These calculated values have been blurred a little, so none is exact

According to approximate HSE06, a zirconium vacancy in HfZrO4 (Pc) (an ordered alloy) (remark: v_Zr(0) can rearrange into a lower defect; the host may rearrange around v_Zr(0); the host may rearrange around v_Zr(-1); v_Zr can rearrange into a lower defect) has a thermodynamic charge transition level (0/-1) from the valence band of 1.53 eV. According to approximate HSE06, the Sn_Hf-W_Hf complex in monoclinic HfO2 has a location of ε(+1/0) above the valence band edge of 4.29 eV. According to approximate HSE06, the Y_Al-H_i pair in wurtzite AlN has a +1/-1 level, VBM-referenced of 3.58 eV. According to approximate HSE06, C in place of one Ga atom next to Ge at a Ga site in wurtzite GaN (remark: at or just beyond a band edge in HSE06) has a ε(+1/0) − E_V of 3.28 eV. At the approximate HSE06 level, Si on the Zr sublattice and substitutional Ga on the Zr site side by side in monoclinic ZrO2 (P21/c) (remark: the host may rearrange around Ga_Zr–Si_Zr(+1)) shows a location of ε(+1/0) above the valence band edge of 0.25 eV. According to approximate HSE06, substitutional Zr on the Al site with N at a site normally held by O as its nearest neighbour in α-Al2O3 (remark: N_O–Zr_Al(+4) may not be converged; the host may rearrange around N_O–Zr_Al(+4)) has a +4/+2 level, VBM-referenced of 0.36 eV. According to approximate HSE06, Li on Be's site in wurtzite BeO (P63mc) has a transition level above valence band (+1/0) of -0.11 eV. At the approximate HSE06 level, the B-on-Si substitution adjacent to the Au_Si substitutional defect in diamond cubic Si shows a 0/-1 level, VBM-referenced of 0.87 eV. At the approximate HSE06 level, Al vacancy in zinc-blende AlAs (remark: v_Al can rearrange into a lower defect) shows a ε(0/-1) − E_V of 0.48 eV. At the approximate HSE06 level, the Li_Mg-N_O complex in rock-salt MgO shows a thermodynamic charge transition level (0/-1) from the valence band of 1.81 eV. At the approximate HSE06 level, a vacant N site and Mg substituting for B on neighbouring sites in cubic BN shows a (0/-1) level measured from the valence band maximum of 5.06 eV. At the approximate HSE06 level, an empty C lattice site directly beside F occupying one C site in 4H-SiC shows a ε(0/-1) above the valence band maximum of 1.91 eV. According to approximate HSE06, a tin vacancy beside tantalum replacing a tin atom in rutile SnO2 (remark: Ta_Sn–v_Sn can rearrange into a lower defect) has a -2/-3 level, VBM-referenced of 1.88 eV. At the approximate HSE06 level, Si on In's site next to a vacancy of In in zinc-blende InP (remark: Si_In–v_In can rearrange into a lower defect) shows a location of ε(-1/-2) above the valence band edge of 0.13 eV. According to approximate HSE06, the Al_In-Si_In pair in bixbyite In2O3 (remark: the host may rearrange around Al_In–Si_In(+3)) has a +3/+2 level, VBM-referenced of -0.15 eV. At the approximate HSE06 level, substitutional Zr on the La site paired with a single O interstitial at nearest-neighbour distance in hexagonal La2O3 (remark: the host may rearrange around Zr_La–O_i(-3)) shows a transition level for -1/-3 relative to the VBM of 5.13 eV. At the approximate HSE06 level, O on C's site in C (Fd-3m) shows a transition level above valence band (+1/0) of 1.72 eV. At the approximate HSE06 level, the Mg_Si-P_Si pair in α-quartz SiO2 (P3221) (remark: the host may rearrange around Mg_Si–P_Si(+1)) shows a +1/0 ionization level above the VBM of 0.78 eV. According to approximate HSE06, aluminum in place of one silicon atom next to substitutional phosphorus on the silicon sublattice in zircon, ZrSiO4 has a location of ε(+1/0) above the valence band edge of 0.24 eV.